# Learned estimates of DFT results for known or invented materials

Fe7Ge in #12, diffusion of interstitial Ge, path: the easiest | ML-r2SCAN on a learned potential's paths | migration energy 0.5 eV